Estimates for ideal, clean interfaces

surrogate r2SCAN+rVV10 run on Na(110) on LaB6(111) (calcium hexaboride structure) (remark: this method has passed no lab check, and failed one on pairs that react) finished: work of separation (WoS) = 0.91 J/m^2
surrogate r2SCAN+rVV10 run on Fm-3m Au(111) on I-42m Cu2CdSnS4(103) (remark: this method failed a lab check: work of separation) finished: work of interfacial separation = 0.89 J/m^2
surrogate r2SCAN+rVV10 run on Fm-3m Pd(111) on P63/mmc InSe(0001) (remark: this method failed a lab check: work of separation) finished: work of interfacial separation = 1.05 J/m^2
surrogate r2SCAN+rVV10 run on YPd₃ (100)/OsP₂ (101) (remark: this method failed a lab check: work of separation) finished: work of interfacial separation = 3.44 J/m^2
surrogate r2SCAN+rVV10 run on Mo₂GaC (0001)/As₂Te₃ (100) (remark: this method failed a lab check: work of separation) finished: work of interfacial separation = 3.22 J/m^2
surrogate r2SCAN+rVV10 run on NiSb₂ (101)/IrGe₄ (101̄1) finished: work of interfacial separation = 1.46 J/m^2
surrogate r2SCAN+rVV10 run on Fm-3m Pt(110) on P63/mcm Sc5Ge3(0001) finished: work of interfacial separation = 5.68 J/m^2
surrogate r2SCAN+rVV10 run on Zr (0001)/NdCuS₂ (001) (remark: this method failed a lab check: work of separation) finished: work of interfacial separation = 2.28 J/m^2